Machine-learning estimates, not calculations

- 3C-SiC, complex of a single O interstitial and Na substituting for C at nearest-neighbour separation: surrogate HSE06 (remark: shallow levels aren't counted) +3/+2 charge-state transition energy above the VBM 0.35 eV